# Properties predicted by machine learning (not calculations)

Q: What does ML-r²SCAN give for Y15.6Si12.8Ti10.5O43.4N17.7 glass (remark: a learned potential made the glass)?
A: The formation energy is -2.73 eV atom⁻¹.

Task: estimate the ML-r²SCAN result for glassy (SiO₂)₀.₆₁₁(Sc₂O₃)₀.₂₀₁(Y₂O₃)₀.₁₈₈ (remark: a learned potential made the glass).
Answer: formation energy -3.38 eV atom⁻¹

Task: estimate the ML-r²SCAN result for Al34.8Y5.9Sc1.7O45.5N12.1 glass (remark: a learned potential made the glass).
Answer: formation energy -2.78 eV atom⁻¹

Task: estimate the ML-r²SCAN result for amorphous Sr41Al26Sb20Ti13 oxide (remark: a learned potential made the glass).
Answer: formation energy -2.94 eV atom⁻¹

Task: estimate the ML-r²SCAN+D3 result for gallium-yttrium-arsenic-tellurium glass (6 at.% Ga, 6 at.% Y, 50 at.% As and 38 at.% Te) (remark: a learned potential made the glass).
Answer: formation energy -0.05 eV atom⁻¹

Task: estimate the ML-r²SCAN result for Sr32.6Si12.1Ti1.9O39N14.4 glass (remark: a learned potential made the glass).
Answer: formation energy -2.49 eV atom⁻¹

Task: estimate the ML-r²SCAN+D3 result for arsenic-antimony-tellurium-selenium glass (21 at.% As, 26 at.% Sb, 20 at.% Te and 33 at.% Se) (remark: a learned potential made the glass).
Answer: formation energy -0.04 eV atom⁻¹

Q: What does ML-r²SCAN+D3 give for germanium-arsenic-tellurium-sulfur glass (9 at.% Ge, 12 at.% As, 44 at.% Te and 35 at.% S) (remark: a learned potential made the glass)?
A: The formation energy is -0.01 eV atom⁻¹.

Task: estimate the ML-r²SCAN result for Si19.6La18.9O49.2N12.3 glass (remark: a learned potential made the glass).
Answer: formation energy -2.96 eV atom⁻¹

Q: What does ML-r²SCAN+D3 give for amorphous As4Ge4Si4Se88 (remark: a learned potential made the glass)?
A: The formation energy is -0.02 eV atom⁻¹.

Q: What does ML-r²SCAN give for amorphous Si74Y23La3 oxide (remark: a learned potential made the glass)?
A: The formation energy is -3.14 eV atom⁻¹.

Q: What does ML-r²SCAN give for Si18Y16.2Ti1.8O64 glass (remark: a learned potential made the glass)?
A: The formation energy is -3.34 eV atom⁻¹.

Task: estimate the ML-r²SCAN result for Sc29.2Mg8.5Ta2.8O59.4 glass (remark: a learned potential made the glass).
Answer: formation energy -3.31 eV atom⁻¹

Q: What does ML-r²SCAN+D3 give for germanium-arsenic-tellurium-selenium glass (13 at.% Ge, 29 at.% As, 49 at.% Te and 9 at.% Se) (remark: a learned potential made the glass)?
A: The formation energy is 0.08 eV atom⁻¹.

Task: estimate the ML-r²SCAN result for Si27.8Al11.4O37.1N23.7 glass (remark: a learned potential made the glass).
Answer: formation energy -2.15 eV atom⁻¹

Task: estimate the ML-r²SCAN result for Si33.1Sr2.5O56.1N8.4 glass (remark: a learned potential made the glass).
Answer: formation energy -2.65 eV atom⁻¹